A fitted model's guesses for real and hypothetical materials (not simulated directly):

We ran ML-r2SCAN+rVV10 with HSE06 band edges on the platinum(111)/calcium titanate (001) interface and found that its φBn is 0.84 eV. We ran ML-r2SCAN+rVV10 with HSE06 band edges on Pt(111) on LiAlO2(100) (γ-LiAlO2 structure) and found that its φBn is 3.26 eV. When Zr(0001) on La2SiO5(−101) (X1 oxyorthosilicate structure) is calculated with ML-r2SCAN+rVV10 with HSE06 band edges, the φBn is 1.72 eV. We ran ML-r2SCAN+rVV10 with HSE06 band edges on W(110) on GeO2(110) (rutile structure) and found that its φBn is 0.77 eV. When Co(0001) on MgTiO3(10−14) (ilmenite structure) is calculated with ML-r2SCAN+rVV10 with HSE06 band edges, the φBn is 1.20 eV. We ran ML-r2SCAN+rVV10 with HSE06 band edges on the molybdenum(110)/sodium chloride (110) interface and found that its φBn is 1.84 eV. When the indium(101)/tantalum(V) nitride (110) interface is calculated with ML-r2SCAN+rVV10 with HSE06 band edges, the φBn is 0.22 eV. When Ir(001) on CaO(110) (rock salt structure) is calculated with ML-r2SCAN+rVV10 with HSE06 band edges, the φBn is 2.49 eV.